Estimates, from a fitted model

# ML-estimated formation enthalpy [eV/atom]; ML-estimated polycrystalline shear modulus [gigapascals]; ML-estimated melting temperature [K]; ML-estimated bulk modulus B [GPa]
trigonal RbSc(SeO4)2 (P-3m1), -1.7 19.4 1100 27.7
Mn3Ag, 0.05 44.5 1300 75
Lu2Zr2O2, -2.2 73 2200 130
HgPt2, -0.04 47.5 1400 191
Y2BeCu10, -0.19 48.3 1300 116
Ba3O22, -0.65 10.2 570 23.7
TlI2Se2, -0.23 7.6 570 16.2
Mn2B2O7, -2.2 76 1300 101
K3Ta4GaO13, -2.8 65 1700 134
Mo3Se (R-3c), -0.13 73 1700 189
Cs2AgTbCl6, -2.2 11.1 970 26.4
ReAsH6O5, -1.0 10.5 520 22.6
tetragonal Ca0.9Co0.1BrF (P42/mnm), -3.1 20.7 1100 40.3
Cr2SeO4, -1.8 57 1700 117
InN0.7O0.3, -0.48 53 1600 131
GdO2, -3.3 65 2400 160